About these data: all values are estimated by a machine-learned model of the named method and are neither calculated nor measured. Some random noise has been added.

This section concerns the interface between Cr(110) and TaN(110) (rock salt structure) containing 6.1e14 F atoms per square centimetre (remark: this method has passed no lab check, and failed one on pairs that react), whose work of separation (relaxed separated slabs minus the joined interface, per unit area, with the impurity on its preferred side) in ML-predicted r2SCAN+rVV10 is about 1.4 J/m2.
The ML-predicted r2SCAN+rVV10 separation energy per unit area (after relaxation, impurity kept on the side that minimizes the energy) for a film of Au(111) on Ta-ended Ta2N(10-11) (ε-Fe2N structure) with H impurities at 1.4e15 cm⁻² at the interface (remark: this method has passed no lab check, and failed one on pairs that react) is about 1.3 J/m².
For the work of adhesion (energy per area to part the interface into relaxed surfaces, leaving the impurity where the energy is lower) of Au(111) in contact with C40-type VSi2(0001) across an interface containing 3.8 atoms/nm² of Cr (remark: not checked against measurements), ML-predicted r2SCAN yields about 2.3 J/m2.
For the interface between CuAu(101) and calcium hexaboride-type YB6(111) containing a sheet density of 5.2e14 C atoms per cm² (remark: this method has passed no lab check, and failed one on pairs that react), the relaxed work of separation (impurity left on the energetically preferred surface) at the ML-predicted r2SCAN+rVV10 level of theory is about 2.10 J/m2.
The entry for a film of NiAl(110) on TaN(110) (rock salt structure) with C at 2.4 atoms per nm² at the interface (remark: this method has passed no lab check, and failed one on pairs that react) records the ML-predicted r2SCAN+rVV10 relaxed adhesion energy (work per area to split the interface, minimized over which surface keeps the impurity) as 3.47 J/m².
The work of separation for an interface holding 9.1e14 P atoms per square centimetre between Cr(110) and rock salt-type VC(001) (remark: not checked against measurements), according to ML-predicted r2SCAN, is about 0.8 J/m2.
